Surrogate-model predictions

bulk hexagonal BN, nearest-neighbor pair of Zr in place of one B atom and Ga at a B site | ML-HSE06 | binding energy (positive if they attract) (Fermi level at mid-gap): 0.24 eV